Task: estimate the ML-HSEsol result for monoclinic WBi2O7 in No. 7.
Answer: bandgap calculated with spin–orbit coupling (SOC) 2.1 eV

Task: estimate the ML-HSE result for orthorhombic RbZnSiO4Li in No. 19.
Answer: bandgap calculated with spin–orbit coupling (SOC) 5.4 eV